Estimates for ideal, clean interfaces

Task: estimate the ML-estimated r²SCAN+rVV10 result for the P63/mmc PtSn(10-11)/Pnma SrGd2O4(100) interface (remark: this method failed a lab check: work of separation).
Answer: W_sep 1.06 J/m^2

Task: estimate the ML-estimated r²SCAN+rVV10 result for Fd-3m MgCu2(111) on Pnma TiSi(001).
Answer: W_sep 2.86 J/m^2

Task: estimate the ML-estimated r²SCAN+rVV10 result for Cmcm CrB(010) on Im-3m Na(100).
Answer: W_sep 1.25 J/m^2

Task: estimate the ML-estimated r²SCAN+rVV10 result for C2/m NbTe2(10-1) on P212121 BaSiO3(001) (remark: this method failed a lab check: work of separation).
Answer: W_sep 0.3 J/m^2

Task: estimate the ML-estimated r²SCAN+rVV10 result for the P63/mmc Lu(0001)/P6/mmm LaGa2(10-12) interface.
Answer: W_sep 2.4 J/m^2

Task: estimate the ML-estimated r²SCAN+rVV10 result for the Fd-3m LaMg2(100)/Pm-3m SmRh(110) interface.
Answer: W_sep 2.14 J/m^2

Q: What does ML-estimated r²SCAN+rVV10 give for the Im-3m W(110)/C2/m As2Te3(100) interface (remark: this method failed a lab check: work of separation)?
A: The W_sep is 2.72 J/m^2.

Task: estimate the ML-estimated r²SCAN+rVV10 result for the P6/mmm YSi2(10-10)/R-3m KLaS2(10-14) interface (remark: this method failed a lab check: work of separation).
Answer: W_sep 0.64 J/m^2

Q: What does ML-estimated r²SCAN+rVV10 give for Pnma Sr2Ge(001) on R3m KBrO3(11-20)?
A: The W_sep is 1.08 J/m^2.

Task: estimate the ML-estimated r²SCAN+rVV10 result for the F-43m TbNiSb(100)/F-43m InSb(100) interface.
Answer: W_sep 1.66 J/m^2

Task: estimate the ML-estimated r²SCAN+rVV10 result for the P63/mmc La(0001)/Pnma LaFeO3(110) interface (remark: this method failed a lab check: work of separation).
Answer: W_sep 2.26 J/m^2

Q: What does ML-estimated r²SCAN+rVV10 give for I-4 Zr3Te(100) on Pbam PbZrO3(001) (remark: this method failed a lab check: work of separation)?
A: The W_sep is 2.19 J/m^2.